Estimates from a network trained on simulations for possibly hypothetical materials (not first-principles results)

## Ga12CuAg9Rh3Au3 in Pm
ML-r²SCAN results
ε$_2$ at 1.5 eV excluding the intraband (Drude) term: 28.3